Estimates, from a fitted model

Columns: ML-estimated thermal conductivity [W/(m K)]; ML-estimated formation enthalpy [eV per atom]; ML-estimated atomic volume [Å³]; ML-estimated Young's modulus [GPa]
rhombohedral GaGeTe₃ (R3̄), 1.0, -0.27, 29.8, 40.9
Ba4CoNbO8, 1.2, -2.86, 15.83, 123
Rb3Pr3As4S16, 0.9, -1.11, 26.6, 32.0
SnCaCu₂Se₄, 1.2, -0.78, 24.6, 45.4
ZrK₂TeO₆, 6.4, -2.36, 13.11, 240
CaFSnBiS3, 0.8, -1.44, 23.2, 56
orthorhombic LaSbS₂I₂ (Pnma), 0.57, -1.20, 31.3, 33.0
BAs₀.₉₅Sb₀.₀₅, 440, -0.14, 13.96, 272